Properties predicted by machine learning for materials that may not exist (not simulated directly):

Crystal  Method  Remark  Schottky barrier to the conduction band [eV]
NbH2 on CdTe(110)  ML-r²SCAN with HSE06 band edges  this method failed a lab check  0.08
Zr$_{2}$Ni/ZnO(10$\bar{1}$0) Schottky contact  ML-r²SCAN with HSE06 band edges  this method failed a lab check  -0.25
Pt$_{3}$Si/β-Ga$_{2}$O$_{3}$(001) Schottky contact  ML-r²SCAN with HSE06 band edges  this method failed a lab check  0.82
LaPd$_{3}$/CdS(10$\bar{1}$0) Schottky contact  ML-r²SCAN with HSE06 band edges  this method failed a lab check  -0.09